Surrogate-model predictions for possibly hypothetical materials (not simulated directly).

[ML-r2SCAN+rVV10 shifted to the HSE06 gap] C2H4KO5P (space group No. 14): refractive index n (λ = 589 nm) = 1.57
[ML-r2SCAN] Dy12MnIn2Ni3 (space group No. 119): unscreened free-electron (Drude) plasma energy = 1.53 eV
[ML-r2SCAN] Ca8Rh3RuO16 (space group No. 82): C12 = 101 GPa
[ML-PBEsol] Ti5Ga6 (space group Cmmm): cell volume per atom = 15.7 Å³ per atom
[ML-HSE06] Ca6Al7Cu3P3O27 (space group No. 35): estimated energy gap including spin-orbit interaction = 3.86 eV
[ML-r2SCAN+rVV10 and r2SCAN] Ba4Sb2Se (space group No. 122): electron polaron binding energy = 22 meV
[ML-r2SCAN+U] AgMnFeO4 (space group Imma): energy of zero-point lattice vibrations = 64.3 meV/atom
[ML-r2SCAN] Y11Sc15SnS40 (space group No. 11): gap to the next-higher conduction band = 0.06 eV
[ML-r2SCAN] Ni6Ga2C (space group No. 225): R at λ = 450 nm = 40.1 %
[ML-r2SCAN] CsZn4N3 (space group No. 123): vibrational free energy at 50 K = 45.4 meV/atom
[ML-r2SCAN] Mo3MnHg3 (space group No. 63): minimum plasma frequency = 1.85 eV
[ML-r2SCAN] CdCuPuO6 (space group No. 149): electron effective mass along the c axis = 5.8 m₀
[ML-r2SCAN+rVV10 with HSE06 band edges] face-centered cubic Pt (110)/BaZn2As2 (10-11) (P-3m1) (remark: this method failed a lab check): barrier height Φ_Bp = 0.38 eV
[ML-r2SCAN+rVV10] CdGaInS4 (space group No. 82): energy of zero-point lattice vibrations = 37.7 meV/atom
[ML-r2SCAN] BeIn2Se4 (space group No. 121): c_v at 298 K = 0.289 J/(g K)
[ML-r2SCAN] Mg2TiGa8 (space group No. 12): R at λ = 633 nm = 70.6 %
[ML-r2SCAN] In2GaAs3 (space group No. 119): pressure derivative of the band gap = 90 meV/GPa
[ML-r2SCAN] HgZnF4 (space group No. 36), T/K = 300: lattice thermal diffusivity (D_lat) = 0.56 mm²/s
[ML-r2SCAN+rVV10 with HSE06 band edges] cubic SrPd2 (100)/orthorhombic Si2CN4 (100) (remark: this method failed a lab check): barrier height Φ_Bp = 3.02 eV
[ML-r2SCAN+rVV10] Rb3Ca2PaSe6 (space group No. 12): cohesive energy (E_coh) = 4.38 eV/atom
[ML-r2SCAN+rVV10, against HSE06's band edges] As4S4 (tetraarsenic tetrasulfide) (space group No. 14), Ge on the As site: depth ΔE of the deepest defect level from the closer of E_c and E_v = 0.98 eV
[ML-r2SCAN+rVV10] Cu (111) on ScN (001) (remark: this method failed a lab check): equilibrium wetting angle θ_eq = 101 °
[ML-r2SCAN] BaSrZn3NiSn4 (space group Pm): reflectance dip wavelength = 549 nm
[ML-r2SCAN+U shifted to the HSE06 gap] YMnCoO6 (space group No. 163): 589 nm absorption coefficient due to k-conserving transitions = 0.0 per μm